A fitted model's guesses for possibly hypothetical materials (not simulated directly):

[ML-r2SCAN] CuN2 (P6/mmm): room-temperature resistivity = 22.5 uOhm cm
[ML-r2SCAN+rVV10] amorphous Sr65La18Zr17 oxide (remark: a learned potential made the glass): ΔE_form = -3.27 eV/atom
[ML-r2SCAN and r2SCAN+rVV10] CuSeO3 (C2/m): εs = 7.6
[ML-r2SCAN] YScAl3N5 (C2): hole mass = 1.58 mₑ